Read every value below as a machine-learned estimate of what the stated method would give, not as a calculation or measurement. Some random noise has been added.

The work of separation after relaxation for the Au(001)/baddeleyite-structured HfO2(-111) interface after the addition of carbon at a coverage of 0.60 ML (remark: not checked against measurements), according to ML-DFT (r2SCAN), is 0.3 J/m2.
Note on Co(0001) bonded to MgWO4(010) with 3/4 ML of chlorine in between (remark: this method failed a lab check: a work of adhesion's change between two substrates): relaxed work of adhesion with ML-r²SCAN+rVV10 is about 0.42 J/m2.
Evaluating the relaxed separation work (lower of the values for leaving the impurity on the film or on the substrate) for the Ir(001)/Pd2Si(0001) boundary decorated with chlorine impurities at 4.6e14 cm⁻² (remark: not checked against measurements) with ML-DFT (r2SCAN) gives 0.8 J/m2.
Next is Os(0001)/ReB2(11-20) with a sheet density of 1.1e15 carbon atoms per cm² between film and substrate (remark: this method has passed no lab check, and failed one on pairs that react), where ML-r²SCAN+rVV10 puts the relaxed work of separation at about 3.7 J/m2.
For the impurity-modified work of separation for Ta(110) on tetragonal zirconia-structured HfO2(101) with 3.0 nitrogen atoms per square nanometre where the two meet (remark: not checked against measurements), the ML-DFT (r2SCAN) value is 1.7 J/m2.
If you need the film-substrate work of separation (including relaxation, with the impurity remaining on the surface where it is more stable) for TiN(001) on Ti-terminated Ti2AlC(0001) with 1.3e15 aluminum atoms per square centimetre between them (remark: this method has passed no lab check, and failed one on pairs that react), ML-r²SCAN+rVV10 gives about 1.3 J/m2.
ML-DFT (r2SCAN) separation energy per unit area (after relaxation, impurity kept on the side that minimizes the energy) for the Mg(0001)-on-W-terminated W2B(001) interface carrying titanium at 0.35 monolayer coverage (remark: not checked against measurements): 2.54 J/m2.
ML-r²SCAN+rVV10 | the Ru(0001)/IrSi(011) stack with 9.0e14 atoms/cm² of nitrogen between the layers (remark: this method has passed no lab check, and failed one on pairs that react) | relaxed work of separation | 2.2 J/m2
[ML-DFT (r2SCAN)] The impurity-modified work of separation for Ca(001) in contact with β-gallia-structured Ga2O3(100) across an interface containing 13.7 magnesium atoms per square nanometre (remark: not checked against measurements) is about 1.0 J/m2.
In ML-DFT (r2SCAN), the work of separation (relaxed separated slabs minus the joined interface, per unit area, with the impurity on its preferred side) associated with Ni(001) deposited over hydrogen at 0.42 monolayer coverage on Nb2O5(110) (remark: not checked against measurements) is 0.9 J/m2.
The predicted relaxed film-substrate work of separation for the interface between Pt(111) and YF3(010) containing fluorine at a coverage of 0.80 ML (remark: not checked against measurements), using ML-DFT (r2SCAN), is 0.1 J/m2.
Entry for Bi(0001) on B-terminated ZrB2(0001) with an amount of chlorine equivalent to 1.86 ML where the two meet (remark: not checked against measurements): ML-DFT (r2SCAN) work of adhesion (energy per area to part the interface into relaxed surfaces, leaving the impurity where the energy is lower) = 0.4 J/m2.
[ML-DFT (r2SCAN)] The impurity-modified work of separation for Co(0001) deposited over 3.9e14 hydrogen atoms per square centimetre on BaO(001) (remark: not checked against measurements) is 1.0 J/m2.
Note that the ML-r²SCAN+rVV10 relaxed work of separation (cost per unit area of detaching the film, with the impurity on the more favourable face) for TiN(001) deposited over manganese at 0.28 monolayer coverage on MoB(112) (remark: this method has passed no lab check, and failed one on pairs that react) is about 3.2 J/m2.
ML-r²SCAN+rVV10 | Ba(110) in contact with TiN(110) across an interface containing 7.9 carbon atoms per square nanometre (remark: this method has passed no lab check, and failed one on pairs that react) | relaxed work of adhesion | 1.62 J/m2
